Neural-network predictions for real and hypothetical materials.

When triclinic Ag2Cu2Se7 (P-1, #2) is calculated with ML-r²SCAN+rVV10, the mean electron mass is 0.5 electron masses.

When orthorhombic Gd2Rh2Tl (Cmmm, #65) is calculated with ML-DFT (r2SCAN), the energy of formation is -0.7 eV per atom.

We ran ML-HSE06+D3 on PTeAt (R3m) and found that its electronic permittivity is 17.

We ran ML-DFT (r2SCAN) on Ca in the Ta matrix (T = 600 K) and found that its free energy of segregation to grain boundaries is -1.2 eV.